Approximate values from a learned model for possibly hypothetical materials

* ZrHfAs2 (R-3m, #166): ML-r2SCAN predicted VBM–CBM gap 0.00 eV
* SnZnGe4As2 (P-4m2, #115): ML-HSE06 predicted VBM–CBM gap 0.07 eV